Crystal; Method; Remark; Predicted Tauc band gap [eV]
amorphous Ge76Si14Bi10 oxide; ML-r²SCAN with HSE06's shift; "a learned potential made the glass; this method failed a lab check"; 4.9
amorphous Sn57Mg21W22 oxide; ML-r²SCAN with HSE06's shift; "a learned potential made the glass; this method failed a lab check"; 3.6